Within ML-r²SCAN+rVV10, C11H12ClBr3N2O2RuS [P-1, No. 2] is found to have an electron effective mass of 6.8 electron masses.
Ba2SSe [Pnma, No. 62] was studied in ML-r²SCAN+rVV10, where its shear modulus equals 21.1 GPa.
The N_O defect in gallium sesquioxide [R-3c, No. 167] was studied in ML-HSE06 (remark: further charges may be stable), where its transition level above valence band (0/-1) equals 2.27 eV.
amorphous magnesium oxynitride (MgO0.353N0.431) was studied in ML-r²SCAN+rVV10 (remark: a learned potential made the glass), where its Young's modulus equals 109 GPa.
Within ML-r2SCAN, a (10-10)-oriented surface of cesium chromium sulfide (CsCr3S3) [P63/m, No. 176] is found to have a surface energy of 0.21 J/m².
a Pd(001)/rutile-type GeO2(110) stack was studied in ML-r²SCAN+rVV10 with HSE06 band edges, where its electron barrier equals 0.98 eV.
SbSe4I [C2/m, No. 12] was studied in ML-r2SCAN, where its estimated band gap equals 0.47 eV.
The neutral Vac_S defect in AgBa2Sr2SiS4 [P-42m, No. 111] (S-rich) was studied in ML-r2SCAN, where its formation energy equals 4.55 eV.
In0.4375Ga0.5625As0.1875Sb0.8125/AlSb on In0.125Al0.875As(001) was studied in ML-HSE06 with spin–orbit coupling (remark: this method failed a lab check), where its hole barrier from the first layer into the second equals 0.46 eV.
Within ML-r2SCAN, a-Zn0.78Ta0.17Te0.05Ox (remark: a learned potential made the glass) is found to have a static dielectric constant of 15.5.
The neutral Vac_O defect in Ge3Pd2PtO12 [P4/n, No. 85] (O-rich) was studied in ML-r2SCAN, where its formation energy equals 2.02 eV.
Within ML-r²SCAN on a learned potential's paths, Cu migration by the interstitial mechanism in CuZrTiTe4 [Imma] (path: the easiest) is found to have a migration barrier of 0.20 eV.
a-Zn0.83Ga0.11Se0.06 was studied in ML-r²SCAN+rVV10 (remark: a learned potential made the glass), where its density equals 6.23 g/cm³.
Within ML-r²SCAN+rVV10, KScGeCl6 [P-31c, No. 163] is found to have an electron effective mass of 17.3 electron masses.
Within ML-r2SCAN, the (310) surface of MnAu6Al2 [C2/m] is found to have a surface energy of 1.00 J/m².
Within ML-r²SCAN+rVV10 with HSE06 band edges, Au(111) (Fm-3m) on a CdSe(11-20) (P63mc) substrate (remark: this method failed a lab check) is found to have an electron barrier of 0.26 eV.
Within ML-r²SCAN+rVV10, lithium lanthanum arsenide (Li6LaAs3) [R-3, No. 148] is found to have an estimated band gap of 1.22 eV.
Within ML-r2SCAN, a strontium tin oxide(210) slab [Pm-3m, No. 221] (from the bulk band edges) is found to have an ionization energy of 5.20 eV.
barium gallium oxide (Ba3Ga2O6) [R3, No. 146] was studied in ML-r2SCAN (remark: without LO-TO splitting), where its highest zone-center phonon equals 720 cm⁻¹.
Mg and Nb on each other's sites in MgNbRuAl [F-43m] (charge: 0) was studied in ML-r2SCAN, where its energy to exchange two nearby atoms equals 0.90 eV.
Within ML-r²SCAN+rVV10, a (40-1)-oriented surface of La-Zn compound LaZn [C2/m, No. 12] is found to have a work function of 3.00 eV.
Zn4SeTe3 [Pmn21] was studied in ML-r2SCAN, where its electronic permittivity equals 7.41.
Within ML-r2SCAN, the Sr-Mg-Co compound Sr2Mg3Co2 [C2/m, No. 12] is found to have a plasma frequency of 2.52 eV.
manganese rhodium selenide (MnRh2Se4) [Fd-3m, No. 227] was studied in ML-r²SCAN+U+rVV10, where its bulk modulus equals 91 GPa.